# Machine-learning estimates for known or invented materials

| Crystal | Symmetry | Case | Method | Remark | Result |
|---|---|---|---|---|---|
| Rh | Fm-3m | dilute Ge solute | ML-r2SCAN | - | heat of solution ΔH_sol from the pure element -0.80 eV |
| Hf₃Zr₃TaP₂ | P6̄2m, #189 | - | ML-r2SCAN | - | shear modulus G 71 GPa |
| Fe(110) on top of berlinite-structured GaPO₄(011̄2) | - | - | ML-r²SCAN+rVV10 with HSE06 band edges | - | electron Schottky barrier 2.57 eV |
| B-Al-Si-Pb-O-N glass (cation ratio B:Al:Si:Pb = 54:20:13:13, N/(N+O) = 0.18) | - | - | ML-r²SCAN with HSE06's shift | a learned potential made the glass; this method failed a lab check | estimated Tauc band gap 4.68 eV |